Values estimated by a neural network for known or invented materials (not first-principles results):

ML-r²SCAN predicts that Ga3V on top of a-ZrO2 (remark: a learned potential made the glass; this method failed a lab check) has an effective work function of 3.99 eV.

ML-r²SCAN predicts that MnSn2Se3Te in Cm has a hole mass of 0.46 m_e.